Surrogate-model predictions

According to ML-predicted r2SCAN, interstitially diffusing Zn carrying total charge +2 in AlAs (zinc-blende) has a migration enthalpy of 0.51 eV.
At the ML-estimated r2SCAN level, the Re_C–V_C complex in the +1 charge state in SiC in F-43m (3C) shows a kinetic barrier to long-range diffusion of 5.37 eV.
At the ML-predicted r2SCAN level, interstitial Pt, q = +2 in ZnSe in F-43m (zinc-blende) shows a rate-limiting migration barrier of 0.75 eV.
According to estimated r2SCAN, Ru_Ge + V_Ge complex, q = +1 in Ge (diamond-cubic) has a migration barrier of 1.1 eV.